Q: What does ML-r2SCAN meta-GGA give for Mg3Nb6Ga6O20 (Pbcm)?
A: The predicted VBM–CBM gap is 1.09 eV.

Q: What does ML-r2SCAN meta-GGA give for Ca3UNp2C6 (Fm-3m)?
A: The predicted VBM–CBM gap is 0.00 eV.

Q: What does ML-r2SCAN meta-GGA give for TiPN3 (Amm2)?
A: The predicted VBM–CBM gap is 0.77 eV.

Q: What does ML-r2SCAN meta-GGA give for Mg2Pd2Bi (Immm)?
A: The predicted VBM–CBM gap is 0.00 eV.

Task: estimate the ML-r²SCAN+U result for Zn2FeF6 (P42/mnm).
Answer: predicted VBM–CBM gap 2.25 eV

Q: What does ML-r2SCAN meta-GGA give for ZrTaGaC (P-6m2)?
A: The predicted VBM–CBM gap is 0.00 eV.

Task: estimate the ML-r²SCAN+rVV10 result for HfBi (P213).
Answer: predicted VBM–CBM gap 0.00 eV

Task: estimate the ML-r2SCAN meta-GGA result for Ti3Al11PdPt2 (R-3m).
Answer: predicted VBM–CBM gap 0.00 eV